Estimates, from a fitted model

Columns: ML-estimated fundamental gap [eV]; ML-estimated thermal conductivity [W/(m K)]; ML-estimated formation enthalpy [eV/atom]
Yb$_{2}$Te$_{3}$O$_{12}$ = 3.43 4.2 -2.0
Mn0.94Ca0.06Fe2O4 = 1.59 6.7 -1.9
SrZnGeO$_{4}$ = 4.79 2.4 -2.4
Bi$_{0.04}$Te$_{0.012}$Cl$_{0.048}$Pb$_{0.98}$Se$_{0.98}$ = 0.29 1.0 -0.49
Sr$_{2}$FeTaS$_{6}$ = 0.87 1.0 -1.5
GaGeHSr = 0.76 4.1 -0.48
Li$_{0.03}$Na$_{0.97}$VO$_{2}$ = 1.48 8 -2.4
Sr$_{0.94}$Mn$_{0.81}$Te$_{1.1232}$Ir$_{0.0468}$O$_{6}$ (P312) = 1.87 3.7 -2.0
MnSe$_{0.15}$S$_{0.85}$O$_{4}$ = 5.00 2.3 -1.8
Ba$_{1.7}$Sr$_{0.3}$AlTe$_{5}$Bi = 1.06 0.40 -1.1
KGa(BrO$_{3}$)$_{4}$ = 4.92 1.3 -0.45
InH$_{2}$ClOSe = 2.91 1.2 -1.0
Co$_{2.81}$Ni$_{0.19}$O$_{4}$ = 1.40 9 -1.3
Rb$_{0.8}$K$_{0.2}$Cl = 8.06 1.8 -2.2
KRb(ClO3)2 = 7.83 1.1 -0.8
CsGd$_{9}$(Mg$_{2}$S$_{9}$)$_{2}$ = 2.86 1.5 -2.2
Cs$_{3}$Sb$_{2}$Br$_{2.1}$I$_{6.9}$ = 2.07 0.27 -1.0
Sn$_{0.85}$Cd$_{0.15}$O$_{2}$ = 3.64 16 -1.9
AgOSeY = 2.22 1.7 -2.1
Mg$_{0.776}$Ca$_{0.194}$Ga$_{1.98}$O$_{4}$ = 5.19 6.3 -2.6
GeSe$_{6}$Zn$_{4}$ = 2.14 2.4 -0.70
Ge0.981Al0.019S0.51Se1.49 = 2.26 2.0 -0.37
K$_{0.5}$Rb$_{0.5}$ClO$_{4}$ = 8.01 1.3 -0.74
AlSb0.96P0.04 = 1.61 22 -0.27
La$_{2}$EuO$_{4}$ = 2.26 2.0 -3.6
B$_{3}$K$_{0.2}$Na$_{0.8}$O$_{7}$Si = 7.02 3.3 -2.8
Ca$_{3}$AsN$_{0.7}$O$_{0.3}$ = 1.51 2.2 -1.5
Mg0.95Cd0.05Te = 3.34 4.0 -1.0
NiGa$_{0.4}$S$_{0.6}$O$_{2}$ = 2.87 4.1 -1.4
I0.7Cl0.3 = 1.57 0.62 -0.19
Cd1 Cs1 Gd1 O3 = 3.80 1.5 -2.4
NdSmTiO5 = 3.54 1.8 -3.7